Output of a DFT surrogate for known or invented materials (not calculations)

bismuth antimonate in No. 15, Sb-site Te; ML-DFT-HSE06 (remark: further charges may be stable); transition level above valence band (+1/0) 3.21 eV
BaCa2MgSi2O8 in No. 164, Mg-site Al; ML-DFT-HSE06 (remark: further charges may be stable); transition level above valence band (+1/0) 6.28 eV
Bi3TaO7 in No. 2, O-site C; ML-DFT-HSE06 (remark: further charges may be stable); transition level above valence band (+1/0) 1.99 eV
CrMoO4F in C2/m, O vacancy; ML-r2SCAN with HSE06 band edges (remark: further charges may be stable); transition level above valence band (+1/0) 2.89 eV
CuGaMoO5 in No. 61, Mo self-interstitial; ML-r2SCAN with HSE06 band edges (remark: further charges may be stable); transition level above valence band (+1/0) 1.63 eV
BaSrZn2O2Se2 in No. 156, Zn-site Ag; ML-DFT-HSE06 (remark: further charges may be stable); transition level above valence band (+1/0) 0.19 eV
Zn2TeS in No. 8, Zn-site In; ML-DFT-HSE06 (remark: further charges may be stable); transition level above valence band (+1/0) 1.97 eV
CaSnV2O8 in No. 119, vacancy on the O sublattice; ML-DD-RSH-CAM (remark: further charges may be stable); transition level above valence band (+1/0) 4.72 eV
Ca6InN5 in No. 193, In antisite on the Ca site; ML-DFT-HSE06 (remark: further charges may be stable); transition level above valence band (+1/0) 1.52 eV
Mn2CrO4 in C2/c, interstitial Cr; ML-r2SCAN with HSE06 band edges (remark: further charges may be stable); transition level above valence band (+1/0) 2.29 eV
Na5MnO6 in No. 12, vacancy on the O sublattice; ML-DFT-HSE06 (remark: further charges may be stable); transition level above valence band (+1/0) 1.50 eV
YOCl in P4/nmm, Cl vacancy; ML-r2SCAN+rVV10 with HSE06 band edges (remark: further charges may be stable); transition level above valence band (+1/0) 4.99 eV
GaAl3N4 in No. 6, Ga-site Ni; ML-DFT-HSE06 (remark: further charges may be stable); transition level above valence band (+1/0) 0.34 eV
CrSbSe in No. 198, Se-site Br; ML-r2SCAN with HSE06 band edges (remark: further charges may be stable); transition level above valence band (+1/0) 1.08 eV
Ti3Sn7O20 in No. 65, O-site F; ML-r2SCAN with HSE06 band edges (remark: further charges may be stable); transition level above valence band (+1/0) 3.14 eV
RaAl4O7 in No. 62, Al antisite on the Ra site; ML-DFT-HSE06 (remark: further charges may be stable); transition level above valence band (+1/0) 4.28 eV
BeGeAsP in I212121, P vacancy; ML-DFT-HSE06 (remark: further charges may be stable); transition level above valence band (+1/0) 0.45 eV
Sr2GaBSe5 in No. 36, Sr-site Gd; ML-DFT-HSE06 (remark: further charges may be stable; 4f levels left out); transition level above valence band (+1/0) 2.05 eV
Sr2CaWO6 in P21/c, Pm on Ca's site; ML-DFT-HSE06 (remark: further charges may be stable; 4f levels left out); transition level above valence band (+1/0) 4.13 eV
indium phosphide in No. 216, P-site Se; ML-DFT-r2SCAN (remark: further charges may be stable); transition level above valence band (+1/0) 1.38 eV
InSbO4·H2O in No. 2, vacancy on the O sublattice; ML-DFT-HSE06 (remark: further charges may be stable); transition level above valence band (+1/0) 2.37 eV
MgP2 in P43212, C on P's site; ML-DFT-HSE06 (remark: further charges may be stable); transition level above valence band (+1/0) 0.35 eV
RbGaCr2O8 in No. 12, vacancy on the Cr sublattice; ML-DD-RSH-CAM (remark: further charges may be stable); transition level above valence band (+1/0) 4.27 eV
MgZn3S4 in No. 215, Mg-site Ni; ML-DFT-HSE06 (remark: further charges may be stable); transition level above valence band (+1/0) 0.28 eV
PdSe2O5 in No. 15, Li interstitial; ML-DD-RSH-CAM (remark: further charges may be stable); transition level above valence band (+1/0) 3.11 eV
AgVO3 in Cm, Sr on Ag's site; ML-DFT-HSE06 (remark: further charges may be stable); transition level above valence band (+1/0) 2.12 eV
Mg2VO3 in No. 164, Mg self-interstitial; ML-r2SCAN with HSE06 band edges (remark: further charges may be stable); transition level above valence band (+1/0) 3.32 eV
rubidium antimonide in No. 194, Rb-site Pd; ML-r2SCAN+rVV10 with HSE06 band edges (remark: further charges may be stable); transition level above valence band (+1/0) 0.25 eV
Mn2CrSbS6 in P-1, O on S's site; ML-DFT-HSE06 (remark: further charges may be stable); transition level above valence band (+1/0) 0.10 eV
In2AsP in R3m, Se on P's site; ML-DFT-HSE06 (remark: further charges may be stable); transition level above valence band (+1/0) 0.85 eV
BaSb2B2O7 in No. 155, Sb antisite on the Ba site; ML-r2SCAN with HSE06 band edges (remark: further charges may be stable); transition level above valence band (+1/0) 2.51 eV
Cu2InAlTe4 in I-42m, Sn on In's site; ML-DFT-HSE06 (remark: further charges may be stable); transition level above valence band (+1/0) 0.65 eV